| formula | symmetry | case | method | remark | result |
|---|---|---|---|---|---|
| CdLi2MgP2 | P-3 | - | ML-r²SCANh | - | electronic permittivity 7.71 |
| Ba0.5Sr0.5Sn0.25Ge0.75O3/SrHf0.5Ti0.5O3 on Ba0.5Sr0.5Sn0.25Ge0.75O3(001) | - | - | an ML model of a dielectric-dependent hybrid + spin-orbit coupling | this method failed a lab check | electron barrier from the first layer into the second 2.37 eV |
| InAl3N4 | Cm | Ti on Al's site | an ML model of the study of a defect (r²SCAN, against HSE06's band edges) | further charges may be stable | defect's formation energy in mid-gap, under the growth that favours it 0.39 eV |
| Cs3HfLu3O8 | P4/nmm | - | ML-PBEsol | - | predicted band gap 2.59 eV |
| amorphous Ga6Ge70Te24 | - | - | ML-r²SCAN+rVV10 | a learned potential made the glass | Young's modulus 55 GPa |
| Ca6HfS8 | Fm-3m | - | ML-r²SCAN+rVV10 | - | shear modulus 39.9 GPa |
| H2S10U3 | P-1 | vacancy-mediated H self-diffusion, ion charge: 1, path: the easiest | ML-r²SCAN on a learned potential's paths | - | migration barrier 0.88 eV |
| SiGe (Ge content 71.875%)/In0.5625Al0.3125Ga0.125P heterostructure, pseudomorphic on GaAs(110) | - | - | ML-HSE06 + spin-orbit coupling | this method failed a lab check | electron barrier from the first layer into the second 0.30 eV |
| Br4Cs2Mg | Pnma | - | ML-r²SCAN+rVV10 | without LO-TO splitting | top optical phonon 333 cm⁻¹ |
| HfGa3/InGaP2(110) interface | - | - | ML-r²SCAN with HSE06 band edges | this method failed a lab check | electron barrier 0.79 eV |
| amorphous Se62Si21Te17 | - | - | ML-r²SCAN+D3 | a learned potential made the glass | formation energy -0.22 eV/atom |
| Fe4Si2Zr(111) surface | P4_2/mnm | - | ML-r2SCAN | - | surface energy 2.17 J/m² |
| Bi8Cr7O24Rh | P-1 | - | ML-r²SCAN+U | - | bulk modulus 156 GPa |
| Cd2S4Sn3 | R-3m | - | ML-r2SCAN | - | predicted band gap 0.00 eV |
| ZrSiSe contact to monolayer PbI2 | - | - | ML-r²SCAN+rVV10 with HSE06 band edges | this method failed a lab check | electron barrier 0.70 eV |
| Sr2NI(10-11) [R-3m]/SrV2O6(100) [Pnma] heterojunction | - | - | ML-r²SCAN+rVV10 with HSE06 band edges | - | valence offset (film less substrate) 3.21 eV |
| Mn3SSe2 | P-6m2 | - | ML-r²SCAN+rVV10 | - | hole mass 0.72 m_e |
| Cd4CuKSe4 | I-4 | - | ML-r²SCAN+rVV10 | - | predicted band gap 0.37 eV |
| Nb2Al7V2B20 | R-3m | - | ML-r2SCAN | - | bulk modulus 214 GPa |
| LaAl0.25Sc0.75O3/BaSn0.5Ge0.5O3 heterostructure, pseudomorphic on BiIn0.75Lu0.25O3(001) | - | - | an ML model of a dielectric-dependent hybrid + spin-orbit coupling | this method failed a lab check | electron barrier from the first layer into the second -4.04 eV |
| β-Al0.75In0.5Ga0.75O3/β-AlGaO3 heterostructure, pseudomorphic on β-Al0.5In0.25Ga1.25O3(001) | - | - | an ML model of a dielectric-dependent hybrid + spin-orbit coupling | this method failed a lab check | hole barrier from the first layer into the second 0.21 eV |
| SnP2O7 | P-1 | (21-1) surface | ML-r2SCAN | - | adsorption energy of H by r2SCAN -0.35 eV |
| amorphous Hf–Mg–Nb–O (22.3 at.% Hf, 12.6 at.% Mg, 2.2 at.% Nb and 62.8 at.% O) | - | - | ML-r²SCAN with HSE06's shift | a learned potential made the glass; this method failed a lab check | predicted Tauc gap 4.74 eV |
| BiPdSb | P2_13 | - | ML-r2SCAN | - | energy of formation -0.26 eV per atom |